Properties predicted by machine learning for real and hypothetical materials (not simulated directly).

ML-r²SCAN run on Ba₂LaO₆V [P2₁/c, #14] finished: electron effective mass m* = 1.08 m0
ML-r2SCAN+rVV10 run on LiI [P4/nmm] finished: electron effective mass m* = 0.38 m0
ML-r2SCAN+rVV10 run on Cs₂P₃Se₆ [P2₁/c, #14] finished: electron effective mass m* = 1.22 m0
ML-r²SCAN run on Au₄P₁₀Pb [P-1, #2] finished: electron effective mass m* = 0.28 m0
ML-r2SCAN+U run on Cr2SnTeO8 [Cmmm] finished: electron effective mass m* = 0.60 m0
ML-r²SCAN run on Ba₅P₄ [Cmce, #64] finished: electron effective mass m* = 1.77 m0
ML-r2SCAN+U+rVV10 run on Cs₂Ni(TaO₃)₂·4H₂O [P2₁/c, #14] finished: electron effective mass m* = 3.9 m0
ML-r2SCAN+rVV10 run on C₆H₁₆Cu₂N₂O₁₂ [P-1, #2] finished: electron effective mass m* = 26.4 m0
ML-r²SCAN run on LiHoSi2O6 [P-1] finished: electron effective mass m* = 0.51 m0
ML-r2SCAN+U run on MnNbAsO6 [Pca21] finished: electron effective mass m* = 1.29 m0
ML-r²SCAN run on CsF₄Y [Cmcm, #63] finished: electron effective mass m* = 0.58 m0
ML-r²SCAN run on Bi₃Cu₆F₂₄K₂Rb [P2₁/c, #14] finished: electron effective mass m* = 19.3 m0
ML-r²SCAN run on B₂F₈Mn [C2/m, #12] finished: electron effective mass m* = 4.5 m0
ML-r2SCAN, without spin-orbit coupling, over all directions run on Sn3TiO8 [Immm] finished: electron effective mass m* = 1.36 m0
ML-r2SCAN+U run on AgMo₂O₁₉Ti₃V₃ [P-42₁m, #113] finished: electron effective mass m* = 3.5 m0
ML-r2SCAN+U run on B₃Cu₃HfO₂₆Ta₁₂ [P-1, #2] finished: electron effective mass m* = 3.3 m0